Estimates for ideal, clean interfaces

compound & method & remark & ideal work of separation [J/m²] \\
\hline
Fm-3m LaSe(100) on Fd-3m ScNi2(100) & surrogate r²SCAN+rVV10 & - & 1.8 \\
Sn(100) on HfSi(111) (FeB structure) & surrogate r²SCAN+rVV10 & this method has passed no lab check, and failed one on pairs that react & 1.6 \\
hexagonal Ti (0001)/Mn5Si3-type Y$_5$Si$_3$ (0001) & surrogate r²SCAN+rVV10 & - & 3 \\
hexagonal NdGa$_2$ (10-12)/cubic MgAg (110) & surrogate r²SCAN+rVV10 & - & 1.7 \\